Approximate values from a learned model (not calculations)

Calculations on Sc2Ru5Si3 [P4/mbm] with ML-r²SCAN yield a formation enthalpy of -0.76 eV per atom. Calculations on BaRh2S4 [P4/nmm] with ML-r²SCAN (remark: without LO-TO splitting) yield a maximum zone-center phonon frequency (no LO-TO splitting) of 395 cm⁻¹. Calculations on interstitial H in Cu3PSe2S2 [Pc] with an ML model of the study of a defect (r²SCAN, against HSE06's band edges) (remark: further charges may be stable) yield a mid-gap defect formation energy in the most favourable chemical-potential limit of 1.74 eV. Calculations on Y2TiSnO6 [P21/m] with ML-r²SCAN+rVV10 yield a formation enthalpy of -3.23 eV per atom. With ML-r²SCAN, we obtain for the (211) face of FeNi12Ge3 [Im-3m] a vacuum work function of 4.63 eV. Calculations on amorphous P31In16Te37Se16 with ML-r²SCAN+rVV10 (remark: a learned potential made the glass) yield a formation energy E_f of -0.10 eV per atom. Calculations on Cr in contact with GaP(001) with ML-r²SCAN yield an interfacial energy σ of 1.23 J/m². Calculations on Zr5Ge3 in contact with CdTe(001) with ML-r²SCAN yield an interfacial energy σ of 0.23 J/m². With ML-r²SCAN with HSE06's shift, we obtain for 78La2O3·22Al2O3 glass (remark: a learned potential made the glass; this method failed a lab check) an estimated Tauc-plot optical bandgap of 5.15 eV. Calculations on MnB in contact with AlN(0001) with ML-r²SCAN yield an interfacial energy σ of 3.82 J/m². With ML-r²SCAN with HSE06's shift, we obtain for amorphous Si41Ta41B18 oxide (remark: a learned potential made the glass; this method failed a lab check) an estimated Tauc-plot optical bandgap of 5.12 eV. With ML-r²SCAN, we obtain for V2GaSn [Fm-3m] a bulk modulus B0 of 99 GPa.